Q: What does ML-r2SCAN with hybrid band edges give for GaN with an amorphous Dy$_{0.8}$Zn$_{0.2}$O$_{1.4}$ overlayer (remark: a learned potential made the glass; this method failed a lab check; 4f levels left out)?
A: The electron tunneling barrier is 0.94 eV.